Estimated by a model fitted to DFT

orthorhombic Pb2OClF(001)/hexagonal InGaO3(11-20) junction / ML-r²SCAN+rVV10 / work of separation 0.83 J/m²
cubic sodium(110)/orthorhombic silver sulfate (001) junction / ML-r²SCAN+rVV10 (remark: this method failed a lab check: work of separation) / work of separation 1.35 J/m²
cubic nickel monoaluminide (110)/hexagonal Ta2GaC(0001) junction / ML-r²SCAN+rVV10 / work of separation 4.48 J/m²
I4/m Ti5Se4(100) on Cmcm CaSO4(001) / ML-r²SCAN+rVV10 (remark: this method failed a lab check: work of separation) / work of separation 0.31 J/m²
cubic zinc aluminate (110)/rhombohedral Ga7Te10(01-12) junction / ML-r²SCAN+rVV10 / work of separation 0.9 J/m²
hexagonal yttrium disilicide (11-20)/cubic LaPb3(110) junction / ML-r²SCAN+rVV10 / work of separation 1.44 J/m²
orthorhombic Y3Ge5(001)/cubic zinc rhodium oxide (110) junction / ML-r²SCAN+rVV10 (remark: this method failed a lab check: work of separation) / work of separation 3.79 J/m²
orthorhombic SrGa2Te4(110)/indium monoselenide (0001) [P-6m2] junction / ML-r²SCAN+rVV10 / work of separation 0.17 J/m²
orthorhombic dicobalt silicide (101)/trigonal Sb2Te(0001) junction / ML-r²SCAN+rVV10 / work of separation 2.03 J/m²
cubic lanthanum(100)/cubic scandium monosulfide (100) junction / ML-r²SCAN+rVV10 / work of separation 1.66 J/m²
orthorhombic iron diselenide (010)/hexagonal sodium phosphide (10-10) junction / ML-r²SCAN+rVV10 / work of separation 0.63 J/m²
cubic FeNi3(111)/tetragonal CdZnTe2(100) [zincblende (110)] junction / ML-r²SCAN+rVV10 (remark: this method failed a lab check: work of separation) / work of separation 1.61 J/m²
orthorhombic bismuth indate (110)/tetragonal barium orthostannate (001) junction / ML-r²SCAN+rVV10 / work of separation 0.83 J/m²
cubic ScNi2(111)/titanium disilicide (010) [Cmcm] junction / ML-r²SCAN+rVV10 / work of separation 4.22 J/m²
tetragonal CaGeN2(001)/tetragonal thorium oxysulfide (001) junction / ML-r²SCAN+rVV10 / work of separation 1.37 J/m²
Pbam Ru5Si3(010) on Fm-3m RbI(100) / ML-r²SCAN+rVV10 (remark: this method failed a lab check: work of separation) / work of separation 0.74 J/m²
tetragonal zinc diphosphide (001)/cubic gallium phosphide (110) junction / ML-r²SCAN+rVV10 / work of separation 0.61 J/m²
P4mm BaTiO3(100) on R-3m Sr2NI(11-20) / ML-r²SCAN+rVV10 / work of separation 1.5 J/m²
Cmcm VB(001) on I41/amd NbBO4(100) / ML-r²SCAN+rVV10 (remark: this method failed a lab check: work of separation) / work of separation 2.22 J/m²
cubic thorium monotelluride (110)/cubic copper niobium selenide (110) junction / ML-r²SCAN+rVV10 (remark: this method failed a lab check: work of separation) / work of separation 1.21 J/m²
cubic lead fluoride (110)/cubic zinc telluride (110) junction / ML-r²SCAN+rVV10 / work of separation 0.64 J/m²
cubic copper disulfide (100)/rhombohedral copper indium oxide (11-20) junction / ML-r²SCAN+rVV10 (remark: this method failed a lab check: work of separation) / work of separation 0.73 J/m²
hexagonal niobium gallium carbide (0001)/tetragonal MnIr(110) junction / ML-r²SCAN+rVV10 / work of separation 5.22 J/m²
tetragonal tin dioxide (110)/trigonal neodymium oxysulfide (0001) junction / ML-r²SCAN+rVV10 / work of separation 1.28 J/m²